Estimates for ideal, clean interfaces

1. hexagonal Pt2Si3(0001)/orthorhombic AuSn4(001) interface: surrogate r²SCAN+rVV10 work of separation 2.06 J/m^2
2. Pm-3m CuAu3(100) on Fm-3m VN(100): surrogate r²SCAN+rVV10 work of separation 1.88 J/m^2
3. orthorhombic SrNbO3(101)/tetragonal BaO2(001) interface: surrogate r²SCAN+rVV10 (remark: this method failed a lab check: work of separation) work of separation 0.98 J/m^2
4. P4/mbm Hf3Ge2(100) on P4132 Nb3Al2C(100): surrogate r²SCAN+rVV10 work of separation 4.67 J/m^2
5. I4/mmm WSi2(101) on P63/mmc NiAs(10-11): surrogate r²SCAN+rVV10 work of separation 2.6 J/m^2
6. R-3m PdCoO2(01-15) on I23 Bi12GeO20(100): surrogate r²SCAN+rVV10 (remark: this method failed a lab check: work of separation) work of separation 1.52 J/m^2
7. cubic Ir(111)/CsCl-type PrCd(100) interface: surrogate r²SCAN+rVV10 work of separation 4.25 J/m^2
8. cubic YH2(110)/rhombohedral Ba3W2O9(01-12) interface: surrogate r²SCAN+rVV10 (remark: this method failed a lab check: work of separation) work of separation 1.26 J/m^2